Learned estimates of DFT results for known or invented materials (not simulated directly).

crystal & symmetry & system & theory & result \\
\hline
SrMg$_{2}$Sc$_{15}$Cu$_{9}$Au$_{3}$ & C2 & - & ML-r2SCAN & Im ε$_{inter}$ at ħω = 1.5 eV 14.7 \\
K$_{4}$CdP$_{2}$ & R$\bar{3}$m & 300 K & ML-r2SCAN+rVV10 & volumetric heat capacity at constant volume 1.12 MJ/(m³ K) \\